Predictions of a model fitted to DFT (not first-principles results)

MgPd2Bi8 in No. 12
functional: ML-r2SCAN
formation energy: -0.09 eV/atom

InAsP (P content 62.5%)–gallium arsenide heterointerface, coherently strained to (001)-oriented AlAs0.625P0.375
functional: ML-HSE06 + spin-orbit coupling
remark: this method failed a lab check
band offset CBM(second layer) − CBM(first layer): 0.35 eV

amorphous ErTaO4 on InGaAs2
functional: ML-r²SCAN with hybrid band edges
remark: a learned potential made the glass; this method failed a lab check; 4f levels left out
electron injection barrier: 2.52 eV

Cs2PuI2Br4 in I4/mmm, (114) surface
functional: ML-r²SCAN+rVV10
γ_surf: 0.18 J/m²

Pca21 Bi2MoO6(100) on Pnma SrZnO2(001)
functional: ML-r²SCAN+rVV10
remark: this method failed a lab check
separation work: 1.70 J/m²

orthorhombic yttrium scandate (100) covered by tetragonal tin monoxide (001)
functional: ML-r²SCAN+rVV10
remark: this method failed a lab check
separation work: 0.43 J/m²

ordered Ca2Ge0.5Si0.5 in No. 166, absolute temperature 300 K
functional: ML-r2SCAN
k_L (no isotope scattering): 5.3 W/(m K)

Ta9Ni2Sn2Te3Se6 in No. 189
functional: ML-r2SCAN
B_0: 54 GPa

tellurium dioxide (TeO2) in No. 19, H interstitial (H(i)), at the defect's most favorable μ limit
functional: ML-r²SCAN with HSE06 band edges
remark: further charges may be stable
defect formation energy at mid-gap: 0.55 eV

a-Si0.62Y0.2Nb0.1La0.08OxNy (N/(N+O) = 0.2)
functional: ML-r²SCAN with HSE06's shift
remark: a learned potential made the glass; this method failed a lab check
estimated Tauc optical gap: 4.07 eV

Rb9YRh2F18 in I4/mmm, (116) surface
functional: ML-r2SCAN
ionisation energy: 3.98 eV

Li2FeCrO4 in No. 146
functional: ML-r²SCAN+U
B_0: 143 GPa

rhombohedral barium orthovanadate (0001)/orthorhombic bismuth vanadate (010) heterojunction
functional: ML-r²SCAN+rVV10 with HSE06 band edges
band offset VBM(film) − VBM(substrate): 0.93 eV

amorphous Sb87Hf13 oxide
functional: ML-r²SCAN+rVV10
remark: a learned potential made the glass
mass density (ρ): 6.09 g/cc

amorphous Al79Ir7Si14 alloy
functional: ML-r2SCAN
remark: a learned potential made the glass
mass density (ρ): 4.10 g/cc

amorphous Zr62Ta27Hf11 oxide
functional: ML-r²SCAN with HSE06's shift
remark: a learned potential made the glass; this method failed a lab check
estimated Tauc optical gap: 4.88 eV

molybdenum ditelluride monolayer/nickel disilicide (110) interface
functional: ML-r²SCAN+rVV10 with HSE06 band edges
remark: this method failed a lab check
n-type Schottky barrier: 0.81 eV

a-B0.4H0.36N0.24 (density 2.618 g/cm³)
functional: ML-r2SCAN
remark: a learned potential made the glass
static relative permittivity ε_r: 8.3

AcTh2Ni3 in No. 59
functional: ML-r2SCAN
B_0: 67 GPa

LaGa0.25In0.75O3–silver antimonate heterointerface, coherently strained to (001)-oriented K0.5Na0.5NbO3
functional: an ML model of a dielectric-dependent hybrid + spin-orbit coupling
remark: this method failed a lab check
band offset VBM(first layer) − VBM(second layer): -0.46 eV

CaThS4 in No. 4
functional: ML-HSE06
estimated electronic band gap: 1.82 eV

a-In0.78W0.15Al0.07O1.725
functional: ML-r2SCAN
remark: a learned potential made the glass
static relative permittivity ε_r: 16.6

WO(P2O7) in C2/m, N on O's site
functional: ML-HSE06
remark: further charges may be stable
E(+1/0) - E_VBM: 0.59 eV

cubic NdPt2(100) covered by tetragonal Ti5Te4(110)
functional: ML-r²SCAN+rVV10
remark: this method failed a lab check
separation work: 1.75 J/m²